Surrogate-model predictions

At the ML-estimated r²SCAN+rVV10 level, P63/mmc Ti(0001) on Pbcn Mo2C(010) shows a work of interfacial separation of 5.32 J m⁻².
At the ML-estimated r²SCAN+rVV10 level, BP(110) with a Sm2O2S(01-11) overlayer shows a work of interfacial separation of 0.91 J m⁻².